Estimates, from a fitted model

For each compound: ML-estimated energy gap [eV]; ML-estimated bulk modulus [GPa]
Mn3Te2MoO10 2.98 60
SbClO2 3.13 43.4
Ga0.1Al1.9O3 8.28 240
Cs0.85Na0.15DyS2 3.63 45.6
Nb2LaSr2NaO9 4.00 106
Fe3Ir2C9O9 3.03 41.0
CuMnEu2H2O7 2.07 126
La2Mn2S2O3 1.74 86
EuLi0.97Na0.03Sb 0.77 34.7
Sr2P0.97Ta0.03N3 3.20 103
PrCl0.92OF0.08 4.77 88
Sb13Se17I3 1.21 26.7
Tl2YbP2S7 2.01 25.6
EuKBr3 3.02 18.8
Rb2AgBiBr0.85I5.15 1.93 18.6
O0.4C23.6H56SeI9N4 1.98 9.3
Mg3La3Rb9Se2Br20 4.11 18.3
CdLiSe4P 2.46 30.0
Ag0.02Li0.98HgAsS3 (Cc) 2.18 31.7
Ba2GeSe3 (Pnma) 2.09 35.3
GaAs0.97Bi0.03 1.18 73
cubic Na0.9K0.1ClO3 (P2_13, cubic) 7.59 26.5
K4LiClO6 5.10 31.6
rhombohedral Te6CuGaP2 (R3, rhombohedral) 0.87 28.6
LaO2 4.47 146
GaInZnSe4 2.18 41.7
GaNi2LiS4 1.10 59
Al0.2Ga0.7As0.3P0.8 1.98 80
CaCeO3 3.85 120
Zn0.63Cd0.37AsS3 2.29 28.3
Sr3Dy3Sc0.99Fe0.01O9 5.01 129
GaNaS2 3.55 36.0